Surrogate-model predictions

Formula	Theory	Remark	Work of separation [J/m²]
WN(10$\bar{1}$2)/LiH(100) junction	ML-r2SCAN+rVV10	this method failed a lab check: work of separation	2.3
ZrRu(100)/TaSi$_2$(10$\bar{1}$0) junction	ML-r2SCAN+rVV10	-	5.2